Machine-learning estimates, not calculations

ML-estimated HSE06 predicts that the Cu(Ga)–Re(Ga) complex in CuAu-type InGaAs2 (ordered alloy structure) (remark: shallow levels aren't counted) has an ε(0/1-) − E_v of 0.56 eV.

surrogate HSE06 gives the C(N)–Cr(i) complex in aluminum nitride (remark: shallow levels aren't counted) an ε(1+/0) − E_v of 2.98 eV.

ML-estimated HSE06 predicts that C on O's site next to Nb on In's site in bixbyite In2O3 (Ia-3) (remark: shallow levels aren't counted) has an ε(8+/6+) − E_v of 0.91 eV.

surrogate HSE06 gives the Y(Ge)–Zn(Ge) complex in quartz-type germanium dioxide (remark: shallow levels aren't counted) an ε(1+/0) − E_v of 1.45 eV.

ML-predicted HSE06 predicts that the Al(La)–Be(Al) complex in rhombohedral lanthanum aluminate (R-3c, no. 167) (remark: shallow levels aren't counted) has an ε(1-/2-) − E_v of 5.09 eV.

ML-HSE06 gives the V(O)–Be(i) complex in sapphire (alumina) (remark: shallow levels aren't counted) an ε(0/2-) − E_v of 7.47 eV.

ML-HSE06 predicts that the Be(i)–H(i) complex in c-boron nitride (remark: shallow levels aren't counted) has an ε(3+/1+) − E_v of 1.68 eV.

ML-HSE06 predicts that scandium at the hafnium position next to the vanadium interstitial in polar orthorhombic hafnium oxide (Pca2_1, no. 29) (remark: shallow levels aren't counted) has an ε(3-/4-) − E_v of 5.89 eV.

ML-predicted HSE06 predicts that Cu on Zr's site next to Zr on O's site in monoclinic ZrO2 (P21/c) (remark: shallow levels aren't counted) has an ε(3+/1+) − E_v of 2.52 eV.

estimated HSE06 gives the Hf(Ga)–F(i) complex in gallium nitride (remark: shallow levels aren't counted) an ε(1+/0) − E_v of 0.23 eV.

surrogate HSE06 predicts that the Ge(C)–Cu(i) complex in cubic diamond (carbon) (remark: shallow levels aren't counted) has an ε(1+/0) − E_v of 3.33 eV.

estimated HSE06 predicts that the In(Zn)–Cu(i) complex in zinc selenide (remark: shallow levels aren't counted) has an ε(2+/0) − E_v of 1.85 eV.

ML-predicted HSE06 predicts that Be on Ce's site next to interstitial F in ceria (CeO2) (Fm-3m) (remark: shallow levels aren't counted) has an ε(1-/3-) − E_v of 1.79 eV.

estimated HSE06 predicts that carbon at the zinc position next to the vanadium interstitial in zinc oxide (remark: shallow levels aren't counted) has an ε(3+/2+) − E_v of 1.39 eV.

estimated HSE06 gives the Si(Ga)–Ta(Ga) complex in beta-gallium oxide (remark: shallow levels aren't counted) an ε(2+/1+) − E_v of 3.55 eV.

ML-predicted HSE06 gives the Li(Mo)–Na(Mo) complex in 2H-molybdenum disulfide (P6_3/mmc, no. 194) (remark: shallow levels aren't counted) an ε(2-/3-) − E_v of 1.24 eV.

estimated HSE06 gives the Al(In)–As(In) complex in indium phosphide (remark: shallow levels aren't counted) an ε(2+/1+) − E_v of 0.58 eV.

surrogate HSE06 gives the In(Si)–P(N) complex in beta-silicon nitride (remark: shallow levels aren't counted) an ε(3+/1+) − E_v of 0.81 eV.

estimated HSE06 predicts that Lu on Zr's site next to interstitial Co in HfZrO4 (Pc) (an ordered alloy) (remark: shallow levels aren't counted) has an ε(2+/1+) − E_v of 1.65 eV.

surrogate HSE06 gives the S(O)–V(Be) complex in wurtzite beryllium oxide (P6_3mc, no. 186) (remark: shallow levels aren't counted) an ε(1-/2-) − E_v of 3.91 eV.

ML-predicted HSE06 predicts that the Ge(Y)–Na(i) complex in bixbyite yttrium oxide (remark: shallow levels aren't counted) has an ε(0/1-) − E_v of 4.74 eV.

surrogate HSE06 predicts that the Li(Si)–N(i) complex in low quartz (silica) (remark: shallow levels aren't counted) has an ε(2+/1+) − E_v of 0.67 eV.

ML-HSE06 gives the Cu(La)–Ge(La) complex in A-type lanthanum oxide (remark: shallow levels aren't counted) an ε(1-/3-) − E_v of 3.58 eV.

surrogate HSE06 gives the Te(S)–V(S) complex in cubic zinc sulfide (remark: shallow levels aren't counted) an ε(2+/0) − E_v of 1.53 eV.

ML-predicted HSE06 predicts that interstitial C next to interstitial O in diamond-cubic Ge (Fd-3m) (remark: shallow levels aren't counted) has an ε(1+/0) − E_v of 0.1 eV.

estimated HSE06 gives the Si(Ti)–Ti(O) complex in rutile (titanium dioxide) (remark: shallow levels aren't counted) an ε(6+/4+) − E_v of 1.82 eV.

ML-predicted HSE06 predicts that the O(Si)–O(Si) complex in zincblende SiGe (ordered alloy structure) (remark: shallow levels aren't counted) has an ε(2+/0) − E_v of 0.41 eV.

estimated HSE06 predicts that Cl on O's site next to F on O's site in Cu2O (Pn-3m) (remark: shallow levels aren't counted) has an ε(2+/0) − E_v of 0.5 eV.

estimated HSE06 predicts that Ga on Si's site next to Te on C's site in 4H-SiC (P63mc) (remark: shallow levels aren't counted) has an ε(1+/1-) − E_v of 2.86 eV.

estimated HSE06 gives the Ga(O)–Sn(Mg) complex in magnesium oxide (remark: shallow levels aren't counted) an ε(3+/2+) − E_v of 2 eV.

surrogate HSE06 predicts that the Li(W)–W(i) complex in 2H-tungsten diselenide (remark: shallow levels aren't counted) has an ε(1-/2-) − E_v of 0.79 eV.

estimated HSE06 gives C on P's site next to Zr on Ga's site in zinc-blende GaP (F-43m) (remark: shallow levels aren't counted) an ε(0/1-) − E_v of 2.22 eV.